Estimated by a model fitted to DFT

P63/mcm Y5Ge3(10-10) on F-43m NbRuSb(110) | surrogate r2SCAN+rVV10 (remark: this method failed a lab check: work of separation) | work of separation 2.75 J/m²
Ti₃O(0001) on top of AlN(10-10) | surrogate r2SCAN+rVV10 (remark: this method failed a lab check: work of separation) | work of separation 3.6 J/m²
ZrN(100) on top of Ir(110) | surrogate r2SCAN+rVV10 | work of separation 3.68 J/m²
Ti₃AlC₂(0001) on top of LuPd(111) | surrogate r2SCAN+rVV10 | work of separation 3.21 J/m²
Ru₇B₃(10-10) on top of BaSe₃(001) | surrogate r2SCAN+rVV10 (remark: this method failed a lab check: work of separation) | work of separation 2.2 J/m²
CsH(110) on top of BaS(100) | surrogate r2SCAN+rVV10 | work of separation 0.46 J/m²
MoC(10-10) on top of HoTe(100) | surrogate r2SCAN+rVV10 | work of separation 2.09 J/m²
CoGa(110) on top of NaBr(100) | surrogate r2SCAN+rVV10 (remark: this method failed a lab check: work of separation) | work of separation 0.34 J/m²
MgS(100) on top of NbRuSb(110) | surrogate r2SCAN+rVV10 | work of separation 1.08 J/m²
Li(100) on top of NiSi(001) | surrogate r2SCAN+rVV10 | work of separation 2.37 J/m²
P213 RhSi(110) on C2/m CuAl(001) | surrogate r2SCAN+rVV10 | work of separation 2.61 J/m²
Fe(110) on top of Sr₂ZnN₂(001) | surrogate r2SCAN+rVV10 (remark: this method failed a lab check: work of separation) | work of separation 1 J/m²
TmOI(001) on top of ScNiBi(100) | surrogate r2SCAN+rVV10 | work of separation 0.71 J/m²
IrGe₄(0001) on top of RbErO₂(0001) | surrogate r2SCAN+rVV10 (remark: this method failed a lab check: work of separation) | work of separation 0.46 J/m²
Ag₃Sn(001) on top of hexagonal Co(10-11) | surrogate r2SCAN+rVV10 | work of separation 2.69 J/m²
LaGa₂(10-11) on top of Bi(0001) | surrogate r2SCAN+rVV10 | work of separation 0.89 J/m²
LaMg₂(110) on top of Ta₆S(10-1) | surrogate r2SCAN+rVV10 | work of separation 2.42 J/m²
Fe₄N(100) on top of cubic CdS(100) | surrogate r2SCAN+rVV10 (remark: this method failed a lab check: work of separation) | work of separation 2.65 J/m²
Ba₂TiO₄(10-1) on top of YCrO₃(100) | surrogate r2SCAN+rVV10 | work of separation 1.77 J/m²
YGe(010) on top of ZrSe₂(0001) | surrogate r2SCAN+rVV10 (remark: this method failed a lab check: work of separation) | work of separation 1.46 J/m²
Lu₂Ti₂O₇(110) on top of cubic PbTiO₃(110) | surrogate r2SCAN+rVV10 | work of separation 1.24 J/m²
Nb(110) on top of Li(100) | surrogate r2SCAN+rVV10 | work of separation 1.68 J/m²
Rh(100) on top of Ti₃AlC₂(0001) | surrogate r2SCAN+rVV10 | work of separation 6.29 J/m²
AlNbO₄(20-1) on top of GeSe(001) | surrogate r2SCAN+rVV10 | work of separation 0.45 J/m²